## Mg(0001) coating on Nb2O5(100) (B-type pentoxide structure)
ML-r2SCAN+rVV10 with HSE06 band edges results
n-type Schottky barrier height: 0.29 eV

## Ti12Tl3Sb4P (Ccce)
ML-PBEsol results
predicted band-gap energy: 0.00 eV

## intermetallic ScCuSn2 (P4/mmm)
ML-r2SCAN results
shear modulus: 26.6 GPa

## amorphous Al2O3 with a crystalline NbZrC2 metal gate
ML-r2SCAN results
remark: a learned potential made the glass
unrelaxed W_sep: 1.32 J/m2